Neural-network predictions for possibly hypothetical materials (not first-principles results)

When tetragonal Ag$_{2}$Ca$_{5}$Sb$_{4}$ [P$\bar{4}$2m] is calculated with ML-r2SCAN meta-GGA, the bulk modulus B$_{0}$ is 42 GPa.

We ran ML-r2SCAN meta-GGA on NaSrN [F-43m] and found that its bulk modulus B$_{0}$ is 52 GPa.

When Ta24Sn7P [Im-3] is calculated with ML-r2SCAN meta-GGA, the bulk modulus B$_{0}$ is 193 GPa.

When V4Co2PdAu [P4/mmm] is calculated with ML-r2SCAN meta-GGA, the bulk modulus B$_{0}$ is 166 GPa.

We ran ML-r2SCAN meta-GGA on tetragonal BiNaGeS$_{4}$ [P4/nnc] and found that its bulk modulus B$_{0}$ is 25 GPa.

We ran ML-r2SCAN meta-GGA on Re6Hg7 [Fm-3m] and found that its bulk modulus B$_{0}$ is 121 GPa.

When Tl2FeAs4Se6S2 [Cm] is calculated with ML-r²SCAN+rVV10, the bulk modulus B$_{0}$ is 23 GPa.

When cubic NiZnBa$_{3}$ [Pm$\bar{3}$m] is calculated with ML-r2SCAN meta-GGA, the bulk modulus B$_{0}$ is 19 GPa.

When orthorhombic Sc$_{2}$La$_{4}$Se$_{5}$S [Pmna] is calculated with ML-r²SCAN+rVV10, the bulk modulus B$_{0}$ is 80 GPa.

When SrPtZr4N6 [R-3m] is calculated with ML-r2SCAN meta-GGA, the bulk modulus B$_{0}$ is 199 GPa.

We ran ML-r²SCAN+rVV10 on tetragonal GaInTe$_{2}$ [I$\bar{4}$2d] and found that its bulk modulus B$_{0}$ is 30 GPa.

When orthorhombic SnLa$_{2}$N [Cccm] is calculated with ML-r²SCAN+rVV10, the bulk modulus B$_{0}$ is 66 GPa.